ML estimates for materials that may not exist (not simulated directly)

formula	symmetry	case	functional	remark	result
BL V$_{2}$SnS$_{4}$	-	-	ML-r2SCAN+rVV10	this method failed a lab check	separation energy per unit area 0.387 J/m²
RhLa$_{3}$N$_{2}$	Cmcm, no. 63	-	ML-r2SCAN+rVV10	-	estimated electronic band gap 0.00 eV
Sr2MnO4	I4/mmm	-	ML-r2SCAN+U and PBEsol+U	-	static dielectric constant 22.7
TaMoRa$_{2}$O$_{6}$	Fm$\bar{3}$m, no. 225	-	ML-DFT-HSE06	-	estimated electronic band gap 2.07 eV
C8H4B2S6	P21/c	Br on S's site	ML-r2SCAN+rVV10 with HSE06 band edges	further charges may be stable	charge-state transition level (1+/0) referenced to the VBM 1.16 eV
In$_{2}$NiSe$_{4}$	P$\bar{3}$m1, no. 164	-	ML-r2SCAN+rVV10	-	estimated electronic band gap 0.53 eV
GaMg$_{3}$Th$_{2}$	P6$_{3}$/mmc, no. 194	(21$\bar{3}$0) slab	ML-r2SCAN+rVV10	-	surface energy σ 1.25 J/m²
Sr2BiGaO6	P-1	-	ML-r2SCAN+rVV10	-	estimated electronic band gap 1.07 eV
ScN	P6$_{3}$mc, no. 186	interstitial Sc diffusion, ion charge: 3, path: the easiest	ML-r2SCAN on a learned potential's paths	-	migration barrier 1.49 eV
Cs2Ag6Sb3Te15	Pmma	-	ML-r2SCAN+rVV10, from the Fermi surface	-	⟨ħω_p⟩ 1.97 eV
GaScSi	P4/nmm, no. 129	-	ML-r2SCAN+rVV10	-	estimated electronic band gap 0.00 eV
Ti$_{2}$N/GaP (110) interface	-	-	ML-DFT-r2SCAN	-	energy per unit interface area 0.92 J/m²
Re$_{4}$YB$_{4}$	P4$_{2}$/nmc, no. 137	-	ML-DFT-PBEsol	-	bulk elastic modulus 296 GPa
Sc$_{2}$LiNaSe$_{4}$	R3, no. 146	-	ML-DFT-HSE06	-	estimated electronic band gap 2.15 eV
CuYSbO$_{6}$	I4$_{1}$32, no. 214	-	ML-r2SCAN+U	-	bulk elastic modulus 144 GPa
cubic LaTe (100)/cubic BaSe (100) junction	-	-	ML-r2SCAN+rVV10	this method failed a lab check	work of separation per unit area 0.59 J/m²
MgTm$_{2}$N	R$\bar{3}$m, no. 166	-	ML-DFT-r2SCAN	-	bulk elastic modulus 73 GPa
Ba2Hf7O16	R-3	Ta on Hf's site	ML-DFT-HSE06	further charges may be stable	charge-state transition level (1+/0) referenced to the VBM 4.76 eV
GaHg$_{2}$AgTe$_{4}$	Cm, no. 8	-	ML-r2SCAN+rVV10	-	G-modulus 13.3 GPa
IrPd$_{3}$Te$_{4}$	P$\bar{3}$m1, no. 164	-	ML-DFT-r2SCAN	-	estimated electronic band gap 0.00 eV
Al$_{3}$Fe$_{13}$	Amm2, no. 38	pair of Fe_Al and Al_Fe antisite defects, charge: 0	ML-DFT-r2SCAN	-	formation energy of a close antisite pair -0.09 eV
Sn (100)/SrO (110) interface	-	-	ML-r2SCAN+rVV10	this method failed a lab check	interface separation energy 1.20 J/m²
ZnDyLiSi$_{3}$N$_{6}$	C2, no. 5	-	ML-DFT-r2SCAN	-	ΔH$_{f}$ -1.26 eV per atom
amorphous Te84Al16 oxide	-	-	ML-r2SCAN with HSE06's shift	a learned potential made the glass; this method failed a lab check	estimated Tauc gap 3.65 eV